crystal & method & remark & electron barrier [eV] \\
\hline
Ag$_{3}$Sb/ZnO(10$\bar{1}$0) & ML-r²SCAN with HSE06 band edges & this method failed a lab check & 0.16 \\
LaPd$_{3}$/AlN(0001) & ML-r²SCAN with HSE06 band edges & this method failed a lab check & 2.64 \\
PdH/AlN(000$\bar{1}$) & ML-r²SCAN with HSE06 band edges & this method failed a lab check & 2.50 \\
Pt$_{3}$Sn/4H-SiC(000$\bar{1}$) & ML-r²SCAN with HSE06 band edges & this method failed a lab check & 0.96 \\
YTe/c-BN(110) & ML-r²SCAN with HSE06 band edges & this method failed a lab check & 2.06 \\
MoRh3 on GaSb(001) & ML-r²SCAN with HSE06 band edges & this method failed a lab check & 0.48 \\
ScAs/CdTe(110) & ML-r²SCAN with HSE06 band edges & this method failed a lab check & 0.23 \\
Ta$_{3}$Au/AlGaAs$_{2}$(001) & ML-r²SCAN with HSE06 band edges & this method failed a lab check & 0.88 \\
ErPt$_{3}$/4H-SiC(000$\bar{1}$) & ML-r²SCAN with HSE06 band edges & this method failed a lab check; 4f levels left out & 1.17 \\
AuGa/BeTe(001) & ML-r²SCAN with HSE06 band edges & this method failed a lab check & 1.67 \\
Ti$_{3}$Pt$_{5}$/AlAs(110) & ML-r²SCAN with HSE06 band edges & this method failed a lab check & 0.86 \\
ZrAg/Ge(111) & ML-r²SCAN with HSE06 band edges & this method failed a lab check & 0.47 \\
YPt$_{2}$/GaP(001) & ML-r²SCAN with HSE06 band edges & this method failed a lab check & 0.96 \\
TiGa$_{3}$/4H-SiC(0001) & ML-r²SCAN with HSE06 band edges & this method failed a lab check & 1.24 \\
ScAs/Si(111) & ML-r²SCAN with HSE06 band edges & this method failed a lab check & 0.30 \\
CuS$_{2}$/AlAs(001) & ML-r²SCAN with HSE06 band edges & this method failed a lab check & 0.93 \\
Ta3B4 on InAlAs2(001) & ML-r²SCAN with HSE06 band edges & this method failed a lab check & 0.61 \\
Re$_{3}$B/GaN(0001) & ML-r²SCAN with HSE06 band edges & this method failed a lab check & 0.95 \\
ScNiSi/4H-SiC(0001) & ML-r²SCAN with HSE06 band edges & this method failed a lab check & 1.29 \\
NiAl on Si(001) & ML-r²SCAN with HSE06 band edges & this method failed a lab check & 0.49 \\
Sc$_{5}$Pb$_{3}$/diamond(111) & ML-r²SCAN with HSE06 band edges & this method failed a lab check & 4.02 \\
Ni$_{3}$Sb/SiGe(001) & ML-r²SCAN with HSE06 band edges & this method failed a lab check & 0.72 \\
ScRh$_{3}$/CdZnTe$_{2}$(110) & ML-r²SCAN with HSE06 band edges & this method failed a lab check & 0.40 \\
MgCu$_{2}$/ZnO(0001) & ML-r²SCAN with HSE06 band edges & this method failed a lab check & -0.44 \\